Output of a DFT surrogate for materials that may not exist (not calculations):

Calculations on Pt3Sn(111) bonded to Li2O(111) (antifluorite structure) with ML-r2SCAN+rVV10 (remark: this method failed a lab check) yield a metal–substrate work of adhesion W_a (not exceeding 2σ_metal) of 0.8 J m-2.
With ML-r2SCAN+rVV10, we obtain for TiN(001) on YVO4(100) (zircon structure) (remark: this method failed a lab check) a metal–substrate work of adhesion W_a (not exceeding 2σ_metal) of 1.0 J m-2.
Calculations on Pd(111) bonded to TiO2(001) (anatase structure) with ML-r2SCAN+rVV10 (remark: this method failed a lab check) yield a metal–substrate work of adhesion W_a (not exceeding 2σ_metal) of 1.3 J m-2.
Calculations on W(110) bonded to Bi2O3(−101) (bismite structure) with ML-r2SCAN+rVV10 (remark: this method failed a lab check) yield a metal–substrate work of adhesion W_a (not exceeding 2σ_metal) of 1.8 J m-2.
With ML-r2SCAN+rVV10, we obtain for Pb(111) bonded to NaF(110) (rock salt structure) (remark: this method failed a lab check) a metal–substrate work of adhesion W_a (not exceeding 2σ_metal) of 0.35 J m-2.
Calculations on CuPd(110) bonded to BaF2(110) (fluorite structure) with ML-r2SCAN+rVV10 (remark: this method failed a lab check) yield a metal–substrate work of adhesion W_a (not exceeding 2σ_metal) of 0.5 J m-2.
Calculations on K(110) bonded to TaN(001) (rock salt structure) with ML-r2SCAN+rVV10 (remark: this method failed a lab check) yield a metal–substrate work of adhesion W_a (not exceeding 2σ_metal) of 0.26 J m-2.
With ML-r2SCAN+rVV10, we obtain for Ag(111) bonded to BN(0001) (layered boron nitride structure) (remark: this method failed a lab check) a metal–substrate work of adhesion W_a (not exceeding 2σ_metal) of 0.42 J m-2.
Calculations on TiN(001) on NbB(010) (CrB structure) with ML-r2SCAN+rVV10 (remark: this method failed a lab check) yield a metal–substrate work of adhesion W_a (not exceeding 2σ_metal) of 2.7 J m-2.
With ML-r2SCAN+rVV10, we obtain for CoAl(110) bonded to Mg-ended KMgF3(001) (cubic perovskite structure) (remark: this method failed a lab check) a metal–substrate work of adhesion W_a (not exceeding 2σ_metal) of 0.48 J m-2.
Calculations on Ir(001) on Mo2N(101) (anti-anatase structure) with ML-r2SCAN+rVV10 (remark: this method failed a lab check) yield a metal–substrate work of adhesion W_a (not exceeding 2σ_metal) of 4.6 J m-2.
With ML-r2SCAN+rVV10, we obtain for Al(111) bonded to TaN-ended Ta2N(−12−11) (ε-Fe2N structure) (remark: this method failed a lab check) a metal–substrate work of adhesion W_a (not exceeding 2σ_metal) of 2.0 J m-2.